Estimates, from a fitted model

# ML-estimated band gap [eV]; ML-estimated Debye temperature [kelvins]; ML-estimated fusion temperature [K]; ML-estimated Hill shear modulus [gigapascals]
SrZnSnS4 (Ama2) is 2.9 257 1300 20.5
Ba2As0.9Sb1.1S5 (P2_1, monoclinic) is 1.9 215 1100 16.5
In1.9Cu0.2Se2.8 is 1.3 185 1200 15.7
Na2Si8Cu2O19 is 3.6 462 1300 30.4
Ga0.5Cr0.5P is 0.66 390 1300 46.3
Sr6Cd6Ge0.03Zr0.97S14 is 2.8 265 1500 26.3
Ce2Y2CuSeS6 is 1.6 285 1700 32.3
Y0.53Er0.47PO4 is 8.1 520 1900 64
GeSbTe3 (R-3) is 0.41 175 780 15.2
CdHg2O2Cl2 is 2.6 156 840 13.7
Sc2NCl3 is 3.0 313 1300 23.1
Sr3S4 is 2.6 287 1500 25.6
K2ZnSnTe4 is 1.2 153 1000 10.0
Al0.97In0.03CuSe2 is 2.6 276 1400 28.5
CaF5Sc is 9.2 453 1300 37.7
In3GaAs3.6N0.4 is 0.48 263 1100 32.3